# Neural-network predictions (not simulated directly)

With ML-r²SCAN, we obtain for hexagonal PrAs3F9·3H2O (space group #174) an enthalpy of formation of -1.98 eV per atom.